Task: estimate the ML-r2SCAN+rVV10 result for NdRhO3(001) on an AgCu2PS4(010) substrate (remark: this method failed a lab check).
Answer: W_sep 1.2 J m⁻²

Q: What does ML-DFT-PBEsol give for Mg2NiBa6 (space group No. 189)?
A: The bulk modulus K is 13 GPa.

Task: estimate the ML-DFT-r2SCAN result for LaAlB2O6 (space group No. 2).
Answer: effective hole mass 3.0 m_e

Task: estimate the ML-DFT-r2SCAN result for Ti3Ga/SiGe(001).
Answer: interfacial energy per unit area (γ_int) 0.1 J m⁻²

Q: What does ML-DFT-r2SCAN give for the (111) surface of Ag3RhF6 (space group Fmmm) (from the bulk band edges)?
A: The ionisation energy is 6.1 eV.

Task: estimate the ML-r2SCAN+rVV10 with HSE06 band edges result for Ce(001) on Si3N4(10−10) (β-silicon nitride structure).
Answer: Ec − EF at the interface 3.0 eV

Q: What does ML-DFT-r2SCAN give for KTa3O12Te2 (space group No. 57)?
A: The conduction-band effective mass is 1.4 m_e.

Task: estimate the ML-DFT-r2SCAN result for Cr2Sc4Si3C3 (space group No. 15).
Answer: shear modulus G 99 GPa

Q: What does ML-HSE06 with spin-orbit coupling where it matters, averaged at 300 K, over all directions give for Os2SrO6 (space group No. 162) (carriers: holes)?
A: The ⟨mh*⟩ (HSE06) is 2.2 m_e.

Task: estimate the ML-DFT-r2SCAN result for Zr2HfReB4 (space group Pmn21).
Answer: bulk modulus K 231 GPa

Task: estimate the ML-DFT-r2SCAN result for RbRu2As4O14 (space group No. 121).
Answer: effective hole mass 5 m_e

Q: What does ML-r2SCAN+rVV10 with HSE06 band edges give for a PbZrO3(011)/ScTaO4(010) stack?
A: The valence band offset Ev(PbZrO3) − Ev(ScTaO4) is 1.3 eV.

Q: What does ML-PBE0 give for the point defect F_O in ordered Si0.875Ge0.125O2 (space group No. 14) (remark: further charges may be stable)?
A: The (0/+1) charge transition level above the VBM is 5.4 eV.

Task: estimate the ML-r2SCAN+rVV10 with HSE06 band edges result for a film of Na(110) on Y2SiO5(−111) (X2 oxyorthosilicate type).
Answer: Ec − EF at the interface 1.7 eV

Task: estimate the ML-DFT-r2SCAN result for Cr3Se3S (space group No. 8) (remark: without LO-TO splitting).
Answer: highest-frequency Γ mode without LO–TO splitting 320 cm-1

Q: What does ML-r2SCAN+rVV10 with HSE06 band edges give for monolayer PtSe2 on a Co(10-10) electrode (remark: this method failed a lab check)?
A: The Ec − EF at the interface is 1.1 eV.

Q: What does ML-DFT-HSE06 give for the point defect W_Ta in Ta2O5 (space group No. 8) (remark: further charges may be stable)?
A: The (0/+1) charge transition level above the VBM is 3.6 eV.

Q: What does ML-HSE06 with spin–orbit coupling give for the AlGaSb (Al fraction 0.9375)/In0.25Al0.75As0.75Sb0.25 heterojunction, coherently strained to (001)-oriented In0.25Ga0.75Sb (remark: this method failed a lab check)?
A: The valence band offset Ev(Al0.9375Ga0.0625Sb) − Ev(In0.25Al0.75As0.75Sb0.25) is 0.1 eV.

Task: estimate the ML-r2SCAN+rVV10 result for Cs2O (space group No. 225).
Answer: bulk modulus K 22 GPa

Q: What does ML-DFT-r2SCAN give for TaNi2Ga/CdSe(0001)?
A: The interfacial energy per unit area (γ_int) is 0.6 J m⁻².

Task: estimate the ML-DFT-r2SCAN result for a neutral F vacancy in Cs4RbF5 (space group I4/m) (F-rich).
Answer: defect formation enthalpy ΔHf 6.1 eV

Task: estimate the ML-r2SCAN+rVV10 result for the neutral point defect v_S in La8AsSe4S3 (space group No. 166) (S-rich).
Answer: defect formation enthalpy ΔHf 5.5 eV

Q: What does ML-DFT-PBEsol give for the (40-1) facet of Nb5Ti2Y2N6 (space group No. 12)?
A: The work function Φ is 3.2 eV.

Q: What does an ML model of the study of a defect (r2SCAN+rVV10, against HSE06's band edges) give for the point defect H_i in ReTe2 (space group No. 2) (remark: further charges may be stable)?
A: The defect formation energy E_f (EF at midgap, most favorable chemical potentials) is 1.5 eV.